formula & symmetry & method & result \\
\hline
Ta₂Al₃C₄ & P6₃/mmc, #194 & ML-r²SCAN & mean linear thermal expansion at 300 K 6 ppm/K \\
ordered CaSi₀.₇₅Sn₀.₂₅Ge & P-3m1, #164 & ML-r²SCAN, quasi-harmonic to first order & mean linear thermal expansion at 300 K by r2SCAN 13 10⁻⁶/K \\
C2VAl & Fm-3m & ML-r²SCAN, quasi-harmonic to first order & mean linear thermal expansion at 300 K by r2SCAN 8 10⁻⁶/K \\
Al₃Si₃B₁₂Sb₂As₃ & C2, #5 & ML-r²SCAN+rVV10, quasi-harmonic to first order & mean linear thermal expansion at 300 K by r2SCAN 4 10⁻⁶/K \\
B₃Sb₂As & Cmmm, #65 & ML-r²SCAN & mean linear thermal expansion at 300 K 5 ppm/K \\
CuMg30SnO32 & Fmm2 & ML-r²SCAN, quasi-harmonic to first order & mean linear thermal expansion at 300 K by r2SCAN 10 10⁻⁶/K \\
V₅O₉ & P-1, #2 & ML-r²SCAN, quasi-harmonic to first order & mean linear thermal expansion at 300 K by r2SCAN 7 10⁻⁶/K \\
La₆HfZr₂Cu₃O₁₈ & P2₁/m, #11 & ML-r²SCAN & mean linear thermal expansion at 300 K 9 ppm/K \\
Y₂Re₂O₇ & I4₁/a, #88 & ML-r²SCAN+U & mean linear thermal expansion at 300 K 7 ppm/K \\
Zr3TaCo2B4P4Ru2 & Pm & ML-r²SCAN, quasi-harmonic to first order & mean linear thermal expansion at 300 K by r2SCAN 7 10⁻⁶/K \\
ScIn3Si2Pt2 & P-42m & ML-r²SCAN, quasi-harmonic to first order & mean linear thermal expansion at 300 K by r2SCAN 11 10⁻⁶/K \\
AlZn₂AuSe₃S & Pmm2, #25 & ML-r²SCAN, quasi-harmonic to first order & mean linear thermal expansion at 300 K by r2SCAN 8 10⁻⁶/K \\